Estimates for ideal, clean interfaces

Ag<sub>2</sub>GeO<sub>3</sub>(001) grown on CaO<sub>2</sub>(001) by ML-predicted r2SCAN+rVV10 -> work of separation 0.84 J/m²
VFeSb(110) grown on rhombohedral BaTiO<sub>3</sub>(11-20) by ML-predicted r2SCAN+rVV10 -> work of separation 1.98 J/m²
TiRu(100) grown on Ba<sub>3</sub>P<sub>4</sub>(100) by ML-predicted r2SCAN+rVV10 (remark: this method failed a lab check: work of separation) -> work of separation 3.09 J/m²
BiOCl(001) grown on ZnGa<sub>2</sub>O<sub>4</sub>(110) by ML-predicted r2SCAN+rVV10 -> work of separation 0.33 J/m²